Predictions of a model fitted to DFT.

ML-r²SCAN run on BaAuGa11 [C2/m], (100) surface finished: surface energy γ = 0.50 J m-2
ML-r²SCAN run on tetragonal SrLa₂S₂F₄ [I4/mmm, No. 139], (105) surface plane finished: valence band maximum below the vacuum level = 5.19 eV
ML-r²SCAN+rVV10 with HSE06 band edges run on P4/nmm TaMoN(001) on C2/m Y2Si2O7(110) (remark: this method failed a lab check) finished: Schottky barrier height for electrons = 1.53 eV
an ML model of a learned potential run on non-crystalline Si₂₁Sb₁₈Te₆₁ (at.%) finished: mass density ρ_m = 4.93 g/cm^3